Estimates, from a fitted model

For each compound: ML-estimated bulk modulus B [GPa]; ML-estimated highest phonon frequency [cm⁻¹]; ML-estimated volume per atom [Å³]; ML-estimated Debye temperature Θ_D [K]; ML-estimated total thermal conductivity [W/(cm K)]
Cr5O6 = 163, 583, 10.0, 540, 0.078
SiNiO3 = 141, 1001, 10.1, 660, 0.071
Bi2S2O5 = 53, 882, 15.3, 250, 0.0141
CaCo2 = 92, 268, 16.1, 320, 0.198
Al0.97In0.03N = 205, 773, 10.6, 900, 0.414
Mn3B = 178, 591, 10.0, 570, 0.101
Be3Al1.92Cr0.08Si6O18 = 173, 1213, 11.8, 800, 0.090
YTi3Ge = 94, 305, 19.2, 360, 0.067
Al2InAsP2 = 77, 432, 23, 370, 0.105
BaSeIO5F = 34.2, 824, 17.0, 220, 0.0092
BaNi2Sb1.88P0.12 = 59, 243, 22, 220, 0.157
TmIn5Pt = 79, 184, 23, 220, 0.411
FeSe(OH)6 = 39.8, 2834, 9.5, 380, 0.0147
Ga(SbS2)2 (Pnma) = 26.0, 378, 25, 220, 0.0120
CaSbFeF = 65, 340, 18.6, 290, 0.0251
ordered CaTe0.8Se0.2 = 43.0, 197, 31, 260, 0.0381
CaC2(ON)2 = 59, 1835, 11.3, 450, 0.0441
BaIn9Fe2 = 56, 202, 24, 200, 0.054
Sm2Sn1.5Pb0.5O7 = 183, 721, 13.3, 450, 0.0209
ZrNi12 = 190, 309, 11.6, 430, 0.371
CaYMnO4 = 139, 685, 12.2, 510, 0.0290
Ir4Si5 = 217, 463, 14.3, 340, 0.212
MgCr2Se4 = 74, 313, 22, 270, 0.0329
BiCr3(SmO3)4 = 176, 713, 12.2, 450, 0.0212